Values estimated by a neural network for real and hypothetical materials

Formula & Space group & Method & R2SCAN gap without the coupling [eV] \\
\hline
Tl3OCl & P1 & ML-DFT (r2SCAN) & 1.49 \\
Bi$_{5}$O$_{15}$V$_{3}$ & Pnc2 & ML-DFT (r2SCAN) & 2.52 \\